| Formula | Theory | Unrelaxed work of separation [J/m²] |
|---|---|---|
| monolayer InSe on Sb(0001) | ML-r2SCAN+rVV10 | 0.2 |